Source of all values: a machine-learned model estimating the named method's output, not calculations or measurements. Some random noise has been added.

Here the relaxed adhesion energy (work per area to split the interface, minimized over which surface keeps the impurity) for Zr(0001) bonded to La2O3(0001) (A-type sesquioxide type) with 7.5e14 atoms/cm² of carbon in between (remark: not checked against measurements) is given by ML-r²SCAN as 1.35 J/m².
At the ML-r²SCAN level, the interface segregation energy for a single sodium interstitial at the junction of Pt3In and Si(100) (remark: an idealized interface) is about -2.01 eV.
In the ML-r²SCAN description of the Sn(100)/Al2O3(0001) (corundum structure) interface with 3/4 ML of hydrogen (remark: not checked against measurements), the work of separation (relaxed separated slabs minus the joined interface, per unit area, with the impurity on its preferred side) is about 0.10 J/m².
For the pairing energy (energy released on pairing) for neutral pair from neutral constituents of the Li_i–P_Ge center in zinc-blende Si0.5Ge0.5 (ordered arrangement of the alloy atoms), ML-HSE06 yields 0.8 eV.
This section concerns the defect in diamond-cubic Ge (Fd-3m) made by adding an interstitial tungsten atom to the dopant-decorated vacancy Sb4V, whose incremental binding energy (separate cluster and interstitial minus the combined complex, all neutral) in ML-HSE06 is 1.8 eV.
Our ML-r²SCAN estimate of the segregation energy (dopant energy at the best interface site minus that inside the semiconductor) for an interface between ZrGe2 and SiGe(100) containing phosphorus substituting for Si (remark: an idealized interface) is 0.1 eV.
